These calculated values have been blurred a little, so none is exact.

Note that the approximate r2SCAN with HSE06 band edges n-type Schottky barrier height for Cu on 3C-SiC(001) (remark: this method failed its lab check) is 0.09 eV.
Entry for the WB<sub>2</sub>/AlGaN<sub>2</sub>(10-10) contact (remark: this method failed its lab check): approximate r2SCAN with HSE06 band edges n-type Schottky barrier height = about 1.7 eV.
For the Al/In<sub>2</sub>AsP(001) contact (remark: this method failed a lab check: a barrier's change between two contacts on one III–V crystal; this method failed a lab check: a barrier's change between two nitrides or other such compounds on Si or Ge), approximate r2SCAN with HSE06 band edges gives the n-type Schottky barrier height as -0.15 eV.
As for the Ca<sub>5</sub>Si<sub>3</sub>/Si(100) contact, with N segregation (remark: this method failed its lab check), the n-type Schottky barrier height with approximate r2SCAN with HSE06 band edges comes out at about 1.1 eV.
The table lists the approximate r2SCAN+rVV10 with HSE06 band edges n-type Schottky barrier height for hexagonal WS<sub>2</sub>(0001) contacted by marcasite-type NiSb<sub>2</sub>(010) (remark: this method failed a lab check: a barrier's change between two metals on one substrate) as 1.28 eV.
Question: For a RuAl(110)/TeO<sub>2</sub>(100) (paratellurite type) stack, what is the n-type Schottky barrier height in approximate r2SCAN+rVV10 with HSE06 band edges? Answer: about 2.30 eV.
Method: approximate r2SCAN with HSE06 band edges; property: n-type Schottky barrier height; structure: the C<sub>49</sub>-TiSi<sub>2</sub>/Si(100) contact, with Al segregation (remark: this method failed its lab check); value: about 0.95 eV.
For P63/mmc C(0001) on P-3m1 La2O3(0001) (remark: this method failed a lab check: a barrier's change between two metals on one substrate), approximate r2SCAN+rVV10 with HSE06 band edges gives the n-type Schottky barrier height as about 3.6 eV.
Approximate r2SCAN+rVV10 with HSE06 band edges | orthorhombic InGaN<sub>2</sub>(010) [wurtzite (10-10)] contacted by L12 TmIn<sub>3</sub>(111) (remark: this method failed a lab check: a barrier's change between two metals on one substrate; 4f levels left out) | n-type Schottky barrier height | 0.12 eV
In this work, the n-type Schottky barrier height for C2/m TiO(20-1) on F-43m ZnTe(110) (remark: this method failed a lab check: a barrier's change between two metals on one substrate) at the approximate r2SCAN+rVV10 with HSE06 band edges level is 0.5 eV.
Turning to P6/mmm YSi2(10-10) on Pca21 CoAsS(010) (remark: this method failed a lab check: a barrier's change between two metals on one substrate), the approximate r2SCAN+rVV10 with HSE06 band edges n-type Schottky barrier height amounts to about 0.8 eV.
If you need the n-type Schottky barrier height for a Hf(0001)/Sn-ended SrSnO<sub>3</sub>(010) (orthorhombic perovskite type) stack (remark: the interface didn't stay intact), approximate r2SCAN+rVV10 with HSE06 band edges gives -0.35 eV.
At the approximate r2SCAN with HSE06 band edges level, the n-type Schottky barrier height for the Ca<sub>2</sub>N/Ge(100) contact (remark: this method failed its lab check) is 0.4 eV.
For reference, the approximate r2SCAN+rVV10 with HSE06 band edges n-type Schottky barrier height for a Pb(111)/GaPO<sub>4</sub>(01−12) (berlinite type) stack is 2.62 eV.
Approximate r2SCAN with HSE06 band edges predicts the n-type Schottky barrier height for the ScIr/AlGaN<sub>2</sub>(0001) contact (remark: this method failed its lab check) to be 1.7 eV.
